Surrogate-model predictions

According to ML-r2SCAN+rVV10, P42/m PdS(001) on Pa-3 ZnSe2(100) has a work of separation of 0.72 J/m².
According to ML-r2SCAN+rVV10, a ZrS (001)/Y2BiO2 (101) stack has a work of separation of 0.97 J/m².
According to ML-r2SCAN+rVV10, a ScS (100)/HfPdSn (110) stack (remark: this method failed a lab check: work of separation) has a work of separation of 1.56 J/m².
According to ML-r2SCAN+rVV10, a Sr (10-10)/MoSi2 (101) stack has a work of separation of 2.1 J/m².
According to ML-r2SCAN+rVV10, a RbNdS2 (10-14)/RbDyO2 (10-14) stack has a work of separation of 0.68 J/m².
According to ML-r2SCAN+rVV10, a Ba2Nb5O9 (001)/Ge4As2Te7 (0001) stack (remark: this method failed a lab check: work of separation) has a work of separation of 0.92 J/m².
According to ML-r2SCAN+rVV10, an Au (110)/K2SnCl6 (110) stack (remark: this method failed a lab check: work of separation) has a work of separation of 0.34 J/m².
According to ML-r2SCAN+rVV10, a LiPd (10-10)/PtSi (101) stack has a work of separation of 3.35 J/m².
According to ML-r2SCAN+rVV10, a LaPt2 (110)/Al (110) stack has a work of separation of 3.55 J/m².
At the ML-r2SCAN+rVV10 level, Cmcm TiSi2(010) on P-3m1 BaMg2Bi2(0001) (remark: this method failed a lab check: work of separation) shows a work of separation of 1.45 J/m².
At the ML-r2SCAN+rVV10 level, Al3Sc (111)/C (001) (diamond type) (remark: this method failed its lab check) shows a work of separation of 2.88 J/m².
At the ML-r2SCAN+rVV10 level, CuAu (101)/Ta-terminated TaN (10−12) (tungsten carbide type) (remark: this method has passed no lab check, and failed one on pairs that react) shows a work of separation of 3.58 J/m².
At the ML-r2SCAN+rVV10 level, Fm-3m VH2(111) on Fm-3m NiSi2(110) shows a work of separation of 2.06 J/m².
At the ML-r2SCAN+rVV10 level, a Ba2Bi2O5 (10-1)/cubic GeTe (111) stack shows a work of separation of 0.88 J/m².
At the ML-r2SCAN+rVV10 level, a Pd2Si (0001)/hexagonal BN (0001) stack (remark: this method failed a lab check: work of separation) shows a work of separation of 0.52 J/m².
According to ML-r2SCAN+rVV10, a ZrRh3 (110)/SrTa2O6 (100) stack (remark: this method failed a lab check: work of separation) has a work of separation of 1.98 J/m².
According to ML-r2SCAN+rVV10, an InTe (110)/CoGe2 (110) stack has a work of separation of 1.51 J/m².
At the ML-r2SCAN+rVV10 level, a ZrMo2 (110)/Sb (0001) stack shows a work of separation of 2.48 J/m².
According to ML-r2SCAN+rVV10, a LaZn (110)/HfRu (110) stack has a work of separation of 2.92 J/m².
According to ML-r2SCAN+rVV10, a HoRh (110)/Re (0001) stack has a work of separation of 3.74 J/m².
According to ML-r2SCAN+rVV10, Aem2 Ta3S2(010) on Fm-3m Pt(111) has a work of separation of 1.4 J/m².
At the ML-r2SCAN+rVV10 level, Fm-3m KCl(100) on Fm-3m LiH(100) shows a work of separation of 0.18 J/m².
According to ML-r2SCAN+rVV10, P6/mmm LaCu2(10-10) on P6/mmm YCo5(10-10) has a work of separation of 3.54 J/m².
At the ML-r2SCAN+rVV10 level, Fm-3m PmPo(100) on Fm-3m NiO(100) (remark: this method failed a lab check: work of separation) shows a work of separation of 1.14 J/m².
At the ML-r2SCAN+rVV10 level, F-43m BAs(111)A on R-3m Ba2NF(0001) shows a work of separation of 0.77 J/m².
At the ML-r2SCAN+rVV10 level, Fm-3m ZrN(100) on Cmc21 Bi2SiO5(100) (remark: this method failed a lab check: work of separation) shows a work of separation of 2.38 J/m².
At the ML-r2SCAN+rVV10 level, an Ir2P (110)/Mo2N (001) stack shows a work of separation of 3.42 J/m².
According to ML-r2SCAN+rVV10, I4/mmm In(001) on I-42d CuGaTe2(110) (remark: this method failed a lab check: work of separation) has a work of separation of 0.74 J/m².
According to ML-r2SCAN+rVV10, a Lu (10-10)/TiSi (110) stack has a work of separation of 2.93 J/m².
According to ML-r2SCAN+rVV10, a MoP2 (010)/Ti8C5 (01-15) stack has a work of separation of 2.83 J/m².
At the ML-r2SCAN+rVV10 level, an IrO2 (100)/CoSi2 (110) stack shows a work of separation of 3.68 J/m².
According to ML-r2SCAN+rVV10, a CdSnP2 (110)/KYS2 (10-14) stack has a work of separation of 0.6 J/m².